A fitted model's guesses for possibly hypothetical materials (not calculations)

When the Hf-Cu compound Hf2Cu3 (P-3m1, #164) is calculated with ML-r2SCAN+rVV10, the unscreened plasma frequency is 3.2 eV.
When Zr10Ni7Bi2Sb3 (P2/c) is calculated with ML-r²SCAN, the unscreened plasma frequency is 1.8 eV.